Estimates from a network trained on simulations for real and hypothetical materials (not calculations)

[an ML model of a learned potential] a-Se-Ge-S-Ga (16 at.% Ge, 15 at.% S and 6 at.% Ga, balance Se): density (d) = 3.79 g/cm3
[ML-HSE06 hybrid DFT] BiCsTeS in P21/c, no. 14: predicted Eg = 1.73 eV
[ML-r2SCAN+rVV10] Cd(0001) on ScB2(10−11) (aluminium diboride structure) (remark: this method failed a lab check): work of separation (WoS) = 1.64 J/m2
[ML-r2SCAN+D3] a-Se-Si (21 at.% Si, balance Se) (remark: a learned potential made the glass): predicted Eg (without band tails) = 1.97 eV
[ML-r2SCAN with HSE06 band edges] YSe on a SiGe(001) substrate (remark: this method failed a lab check): ΦBn = 0.76 eV
[ML-r2SCAN+rVV10 with HSE06 band edges] fcc Cu(110)/orthorhombic BeSiN2(010) stack (remark: this method failed a lab check): ΦBn = 3.56 eV
[ML-HSE06 + spin-orbit coupling] In0.3125Ga0.6875As0.0625Sb0.9375/In0.75Ga0.25As0.8125Sb0.1875 heterostructure grown on In0.25Al0.75Sb(001) (remark: this method failed a lab check): band offset VBM(first layer) − VBM(second layer) = 0.25 eV
[ML-r2SCAN meta-GGA] Ni2MoO5 in Cmcm, (100) surface: surface energy σ = 0.67 J/m2
[ML-r2SCAN meta-GGA] Cr6NbYGe9 in I-4m2, no. 119, neutral Nb monovacancy, Nb-rich: formation energy = 2.07 eV
[ML-HSE06 hybrid DFT] Ca2SeLa2Si3O13H in P21/m, no. 11: predicted Eg = 2.05 eV
[ML-r2SCAN meta-GGA] KGa3Se2O6F6 in P63mc, no. 186, at 300 K: phonon thermal conductivity of the isotopically pure crystal = 1.64 W m-1 K-1
[ML-r2SCAN meta-GGA] ordered Ba0.5Ca2.5Y2 in P4/mmm, no. 123: bulk modulus B = 21.9 GPa